Estimates for ideal, clean interfaces

Formula & Method & Remark & Interfacial work of separation [J/m^2] \\
\hline
D03 Fe$_{3}$Si(110)/tetragonal AgInS$_{2}$(110) & ML-predicted r2SCAN+rVV10 & this method failed a lab check: work of separation & 2.1 \\
P63/mmc Ta2AlC(0001) on Pm-3m TiIr3(110) & ML-predicted r2SCAN+rVV10 & - & 6.5 \\
trigonal Co$_{2}$AlSi$_{2}$(01$\bar{1}$1)/trigonal TiSe$_{2}$(0001) & ML-predicted r2SCAN+rVV10 & - & 0.8 \\
monoclinic Ir$_{4}$Si$_{5}$(001)/trigonal Te(10$\bar{1}$0) & ML-predicted r2SCAN+rVV10 & this method failed a lab check: work of separation & 1.4 \\
TiAl3-type NbGa$_{3}$(001)/tetragonal Cr$_{5}$B$_{3}$(001) & ML-predicted r2SCAN+rVV10 & - & 5.7 \\
cubic HoTl(100)/cubic BaSe(100) & ML-predicted r2SCAN+rVV10 & this method failed a lab check: work of separation & 0.9 \\
cubic ZnS(100)/tetragonal Na$_{2}$HgO$_{2}$(001) & ML-predicted r2SCAN+rVV10 & - & 0.7 \\
rutile-type IrO$_{2}$(100)/orthorhombic LaGaO$_{3}$(100) & ML-predicted r2SCAN+rVV10 & this method failed a lab check: work of separation & 3.2 \\
tetragonal WSi$_{2}$(110)/MgCu2-type YPt$_{2}$(111) & ML-predicted r2SCAN+rVV10 & - & 3.9 \\
orthorhombic VB(001)/hexagonal Hf(0001) & ML-predicted r2SCAN+rVV10 & - & 5.2 \\
Pm-3n Mo3Ga(110) on P-6m2 TaN(10-10) & ML-predicted r2SCAN+rVV10 & - & 3.3 \\
tetragonal CoPt(001)/orthorhombic InS(010) & ML-predicted r2SCAN+rVV10 & this method failed a lab check: work of separation & 2.9 \\
tetragonal CuInS$_{2}$(110)/cubic ThO$_{2}$(110) & ML-predicted r2SCAN+rVV10 & - & 1.3 \\
Fm-3m PaAs(100) on I4/mmm Hf3Te2(001) & ML-predicted r2SCAN+rVV10 & - & 0.6 \\
body-centered cubic W(110)/orthorhombic GdScO$_{3}$(100) & ML-predicted r2SCAN+rVV10 & this method failed a lab check: work of separation & 2.4 \\
Co2Si-structured Ni$_{2}$Si(100) covered by Cd(0001) & ML-predicted r2SCAN+rVV10 & this method has passed no lab check, and failed one on pairs that react & 2 \\
Pbca PdS2(001) on Fm-3m BaTe(100) & ML-predicted r2SCAN+rVV10 & - & 0.4 \\
cubic MgS(100)/tetragonal ZnGeP$_{2}$(100) & ML-predicted r2SCAN+rVV10 & - & 0.8 \\
cubic HfN(100)/anti-ThCr2Si2-type Gd$_{2}$BiO$_{2}$(103) & ML-predicted r2SCAN+rVV10 & - & 1.8 \\
monoclinic Co$_{2}$Al$_{9}$(101)/hexagonal Hf(0001) & ML-predicted r2SCAN+rVV10 & - & 4 \\
CuAu-I-type MnPt(001)/NaCl-type PaAs(100) & ML-predicted r2SCAN+rVV10 & - & 3.6 \\
R-3 MnTiO3(01-12) on Pnna BiTaO4(010) & ML-predicted r2SCAN+rVV10 & - & 1.2 \\
body-centered cubic W(110)/tetragonal PbF$_{4}$(001) & ML-predicted r2SCAN+rVV10 & this method failed a lab check: work of separation & 4.5 \\
rhombohedral MoB2-structured MoB$_{2}$(01$\bar{1}$2) covered by K(110) & ML-predicted r2SCAN+rVV10 & this method has passed no lab check, and failed one on pairs that react & 1.3 \\